Surrogate-model predictions for materials that may not exist

Y9TmCu4Sn3S23 (#173) was studied in ML-DFT-r2SCAN, where its polaronic electron mass equals 1.21 m₀.
Within ML-DFT-r2SCAN, In4Pt3Se12 (P1) is found to have a polaronic electron mass of 0.60 m₀.
Within ML-DFT-r2SCAN, CaW2S3O2 (#47) is found to have a polaronic electron mass of 0.78 m₀.
CdSiAsN (#24) was studied in ML-DFT-r2SCAN, where its polaronic electron mass equals 0.193 m₀.